CuWO4 (copper tungstate) [P-1, triclinic], Vac_Cu^0 defect, Cu-rich by ML-DFT-r2SCAN → formation energy 3.47 eV